Surrogate-model predictions for possibly hypothetical materials (not simulated directly).

Ag<sub>7</sub>GdN<sub>8</sub>O<sub>28</sub> (space group C2); ML-DFT-r2SCAN; bulk modulus B<sub>0</sub>: 40.7 GPa